Estimated by a model fitted to DFT

[ML-predicted r²SCAN+rVV10] orthorhombic Zr3AlN (001)/trigonal Ta2C (01-11) junction: work of interfacial separation = 3.53 J/m^2
[ML-predicted r²SCAN+rVV10] orthorhombic Mo2C (111)/cubic RuGe (100) junction (remark: this method failed a lab check: work of separation): work of interfacial separation = 3.87 J/m^2
[ML-predicted r²SCAN+rVV10] hexagonal VB2 (10-11)/tetragonal MoSi2 (110) junction: work of interfacial separation = 3.36 J/m^2
[ML-predicted r²SCAN+rVV10] tetragonal ZnGa2Se4 (100)/cubic Cu3TaS4 (100) junction: work of interfacial separation = 0.46 J/m^2
[ML-predicted r²SCAN+rVV10] hexagonal CuAlO2 (10-10)/cubic RbAu (100) junction: work of interfacial separation = 0.74 J/m^2
[ML-predicted r²SCAN+rVV10] CsCl-type TmTl (111)/CaCu5-type YCo5 (11-21) junction: work of interfacial separation = 3.08 J/m^2
[ML-predicted r²SCAN+rVV10] bcc W (110)/tetragonal KrF2 (101) junction (remark: this method failed a lab check: work of separation): work of interfacial separation = 5 J/m^2
[ML-predicted r²SCAN+rVV10] fcc Pb (100)/CaCu5-type YCo5 (0001) junction: work of interfacial separation = 2.31 J/m^2